Properties predicted by machine learning for known or invented materials (not simulated directly)

ML-r²SCAN+U gives CrTiSbO6 in P-3m1 an effective mass of a hole (m*h) of 6.0 mₑ.
ML-r²SCAN+rVV10 predicts that C24H30N6O6Mo2 in P-1 has an effective mass of a hole (m*h) of 11.4 mₑ.